ordered Hf₁.₅Ti₀.₅Po [P4mm] | ML-r2SCAN+D4 | B_0: 47.1 GPa
crystalline Ir₃Pt gate on a-HfSiO₄, interfacial oxygen 7 nm⁻² | ML-r2SCAN (remark: a learned potential made the glass; this method failed a lab check) | WF_eff: 6.49 eV